These calculated values have been blurred a little, so none is exact.

For a Li_Ga-Cl_O pair in β-gallium sesquioxide (C2/m) (remark: the host may rearrange around Cl_O–Li_Ga(+2)), we find the approximate DFT-r2SCAN pair binding energy (positive means attraction) for Cl_O⁺¹ + Li_Ga⁺¹ -> (Cl_O–Li_Ga)⁺² to be about 0.52 eV.
The predicted pair binding energy (positive means attraction) for Ga_Sn⁰ + In_Sn⁰ -> (Ga_Sn–In_Sn)⁰ for an In_Sn-Ga_Sn pair in cassiterite (tin(IV) oxide) (remark: the host may rearrange around Ga_Sn–In_Sn(0)), using approximate DFT-HSE06, is about 1.01 eV.
We report the approximate DFT-HSE06 pair binding energy (positive means attraction) for P_Ge⁺¹ + S_Ge⁰ -> (P_Ge–S_Ge)⁺¹ for a S_Ge-P_Ge pair in diamond-cubic germanium (Fd-3m) as about 0.86 eV.
Turning to a Hᵢ-Ga_Al pair in wurtzite aluminium nitride (P6₃mc), the approximate PBE0 pair binding energy (positive means attraction) for Ga_Al⁰ + Hᵢ⁺¹ -> (Ga_Al–Hᵢ)⁺¹ amounts to 0.02 eV.
If approximate DFT-HSE06 is used for Ga on Ti's site next to Mg on Ti's site in rutile TiO2 (P42/mnm) (remark: sensitive to the host's soft mode), the resulting pair binding energy (positive means attraction) for Fermi level at the host's own trapped electron's level is 0.07 eV.
Approximate DFT-HSE06 predicts the pair binding energy (positive means attraction) for Fermi level at the host's own trapped hole's level for Be on Ga's site next to Be on Ga's site in β-Ga2O3 (C2/m) (remark: the host may rearrange around Be_Ga–Be_Ga(+2)) to be 0.50 eV.
Turning to a Cuᵢ-Sn_Si pair in c-elemental silicon, the approximate DFT-r2SCAN pair binding energy (positive means attraction) for Sn_Si⁰ + Cuᵢ⁺¹ -> (Sn_Si–Cuᵢ)⁺¹ amounts to -0.13 eV.
Using approximate DFT-HSE06, we find that the pair binding energy (positive means attraction) for P_Si⁺¹ + Cᵢ⁻¹ -> (P_Si–Cᵢ)⁰ for P on Si's site next to interstitial C in 4H-SiC (P63mc) is about 1.7 eV.
Within the approximate DFT-r2SCAN approximation, the pair binding energy (positive means attraction) for C_N⁺¹ + Li_Ga⁰ -> (C_N–Li_Ga)⁺¹ for C on N's site next to Li on Ga's site in wurtzite GaN (P63mc) (remark: C_N–Li_Ga can rearrange into a lower defect) takes the value 2.4 eV.
Note that the approximate DFT-r2SCAN pair binding energy (positive means attraction) for vanadium_Si⁰ + Fᵢ⁻¹ -> (vanadium_Si–Fᵢ)⁻¹ for interstitial fluorine next to substitutional vanadium on the silicon site in 4H-carborundum is about 0.81 eV.
The pair binding energy (positive means attraction) for Sb_Si⁺¹ + Se_Si⁰ + e⁻ -> (Sb_Si–Se_Si)⁰ that approximate DFT-HSE06 assigns to Sb on Si's site next to Se on Si's site in diamond cubic Si (Fd-3m) is 0.86 eV.
With the approximate DFT-HSE06 functional, the pair binding energy (positive means attraction) for Fermi level at the host's own trapped hole's level for a La_Zr-Al_Hf pair in hafnium zirconate (HfZrO₄) (Pc, an ordered alloy) (remark: the host may rearrange around Al_Hf–La_Zr(+1); a lower state of Al_Hf–La_Zr(+1) may be missing; Al_Hf–La_Zr can rearrange into a lower defect; the host may rearrange around Al_Hf(+1); the host may rearrange around La_Zr(+2)) works out to 1.9 eV.
With exchange and correlation described by approximate DFT-HSE06, the pair binding energy (positive means attraction) for E_F at the CBM for a Sr_Zr-N_O pair in m-zirconium(IV) oxide is -1.0 eV.
